amorphous Ti41Al36Nb23 oxide
functional: ML-r2SCAN
remark: a learned potential made the glass
static relative permittivity: 19.3

Sc2S2Se (P2_1/m)
functional: ML-r2SCAN
modulus of rigidity (G): 35.1 GPa

R-3m SmSI(0001) on Pmn21 Ag3AsS4(110)
functional: ML-r²SCAN+rVV10
remark: this method failed a lab check
ideal work of separation: 0.20 J/m2

In0.5Al0.1875Ga0.3125As/AlAs0.75Sb0.25 on GaSb(001)
functional: ML-HSE06 + spin-orbit coupling
remark: this method failed a lab check
CBM of the second layer relative to the first layer: 0.61 eV